Estimates from a network trained on simulations (not simulated directly):

## BaAu2SiSe4 (space group C2221)
ML-r²SCAN+rVV10 results
E_form: -0.84 eV per atom